LaAs2HO5 in P4/mcc, No. 124, at T = 300 K by ML-DFT (r2SCAN) → Cv-weighted anharmonic phonon linewidth as % of frequency 4.86
BaAgScS3 in Cmcm, No. 63, at T = 300 K by ML-r²SCAN+rVV10 → Cv-weighted anharmonic phonon linewidth as % of frequency 3.89
Sr3Ga2N4 in Pnna, at 300 K by ML-DFT (r2SCAN) → Cv-weighted anharmonic phonon linewidth as % of frequency 2.27
Y2SiO4(CO3) in P-1, at 300 K by ML-DFT (r2SCAN) → Cv-weighted anharmonic phonon linewidth as % of frequency 1.80
AgBO3 in C2/m, at 300 K by ML-r²SCAN+rVV10 → Cv-weighted anharmonic phonon linewidth as % of frequency 2.13
LiInS2 in P-4m2, No. 115, at T = 300 K by ML-r²SCAN+rVV10 → Cv-weighted anharmonic phonon linewidth as % of frequency 0.90
KRuOF3 in Pbam, No. 55, at T = 300 K by ML-r²SCAN+U → Cv-weighted anharmonic phonon linewidth as % of frequency 4.08
Ca4FeNbO8 in Cmmm, No. 65, at T = 300 K by ML-r²SCAN+U → Cv-weighted anharmonic phonon linewidth as % of frequency 7.06
Ca3Sb2S8 in R-3c, No. 167, at T = 300 K by ML-r²SCAN+rVV10 → Cv-weighted anharmonic phonon linewidth as % of frequency 2.55
Hf2Ti3S5O25 in P212121, No. 19, at T = 300 K by ML-DFT (r2SCAN) → Cv-weighted anharmonic phonon linewidth as % of frequency 5.55
SrLiBiTe3 in P21/m, No. 11, at T = 300 K by ML-r²SCAN+rVV10 → Cv-weighted anharmonic phonon linewidth as % of frequency 3.89
TlBiPa2O8 in I-4, No. 82, at T = 300 K by ML-DFT (r2SCAN) → Cv-weighted anharmonic phonon linewidth as % of frequency 5.53
LiLa2MoO6 in P21/c, at 300 K by ML-DFT (r2SCAN) → Cv-weighted anharmonic phonon linewidth as % of frequency 4.46
In2SnTe in I-42d, No. 122, at T = 300 K by ML-r²SCAN+rVV10 → Cv-weighted anharmonic phonon linewidth as % of frequency 1.72
Rb2CuVO4 in P21/m, No. 11, at T = 300 K by ML-DFT (r2SCAN) → Cv-weighted anharmonic phonon linewidth as % of frequency 6.68
SrLaTl2AgTe3Se4 in P-1, at 300 K by ML-r²SCAN+rVV10 → Cv-weighted anharmonic phonon linewidth as % of frequency 6.90
TaMn2CrTe3S3 in P21/c, No. 14, at T = 300 K by ML-r²SCAN+rVV10 → Cv-weighted anharmonic phonon linewidth as % of frequency 1.69
Ca2Cr3O9 in P-1, No. 2, at T = 300 K by ML-r²SCAN+U → Cv-weighted anharmonic phonon linewidth as % of frequency 2.58
SnTeO4 in Pnc2, No. 30, at T = 300 K by ML-DFT (r2SCAN) → Cv-weighted anharmonic phonon linewidth as % of frequency 1.67
Rb2Zr(AsO3)6 in R-3, No. 148, at T = 300 K by ML-DFT (r2SCAN) → Cv-weighted anharmonic phonon linewidth as % of frequency 2.69
Gd3CuAuO7 in P42nm, No. 102, at T = 300 K by ML-DFT (r2SCAN) → Cv-weighted anharmonic phonon linewidth as % of frequency 2.64
BaVSbO7 in Cc, No. 9, at T = 300 K by ML-DFT (r2SCAN) → Cv-weighted anharmonic phonon linewidth as % of frequency 3.77
TiSnO4 in C2/c, No. 15, at T = 300 K by ML-DFT (r2SCAN) → Cv-weighted anharmonic phonon linewidth as % of frequency 2.44
LuSc2AlS6 in R3, No. 146, at T = 300 K by ML-DFT (r2SCAN) → Cv-weighted anharmonic phonon linewidth as % of frequency 2.12